Estimated by a model fitted to DFT

| crystal | theory | remark | work of separation [J/m^2] |
|---|---|---|---|
| 4H SiC(11-20) on a HfZrO4(001) [P-1] [baddeleyite (001)] substrate | ML-predicted r2SCAN+rVV10 | - | 3.71 |
| N-terminated ε-TaN-structured TaN(11−21)/Al(001) interface | ML-predicted r2SCAN+rVV10 | this method has passed no lab check, and failed one on pairs that react | 2.47 |